Estimates, from a fitted model

# ML-estimated fundamental band gap [eV]; ML-estimated volume per atom V₀ [Å³]; ML-estimated thermal conductivity [W/(m K)]; ML-estimated Knoop hardness [GPa]; ML-estimated high-frequency dielectric constant
CsIn(IO3)4 4.14 17.16 0.97 2.39 3.67
TbCu3S3 1.64 17.65 1.05 2.62 8.4
CsRbSe 3.07 42.5 0.72 0.445 3.52
Pbcn SrH4S2Br2 4.76 20.1 1.02 0.80 3.35
SrDy3AgSe6 1.85 25.7 0.98 2.70 6.8
Fe1.94Co0.06SiS4 1.27 18.56 2.15 3.01 7.8
MgKI3 4.54 37.0 0.58 0.64 3.62
HfCa4N4 (P-1, no. 2) 2.06 16.72 3.56 6.9 5.3
SnZnNa2Se4 2.05 25.5 0.87 1.25 5.6
B0.2Au1.8O3 1.71 12.85 7.2 6.2 7.1
CsHg(SbO3)Cl2 3.40 23.6 0.87 1.27 3.03
Nd4ZrS4O4 (C2/m, no. 12) 2.19 18.57 1.83 5.4 6.0
Bi3Ba2K3Te8 0.69 38.2 0.54 0.87 9.8
AlGa0.95Cl0.05N2 4.56 11.14 26.3 16.2 4.49
CsY0.94Yb0.06Te3O8 3.33 17.90 1.11 3.33 3.83
Cd0.3Zn0.7O 2.67 13.04 12.3 4.18 4.09